Approximate values from a learned model for known or invented materials (not simulated directly)

[ML-r²SCAN] Zn solute in Pd at 550 K: free energy of segregation to grain boundaries = -0.12 eV
[ML-r²SCAN] I in Al at 550 K: free energy of segregation to grain boundaries = -1.79 eV
[ML-r²SCAN] Ta in Au at 900 K: free energy of segregation to grain boundaries = -0.15 eV
[ML-r²SCAN] V solute in W at 700 K: free energy of segregation to grain boundaries = -0.17 eV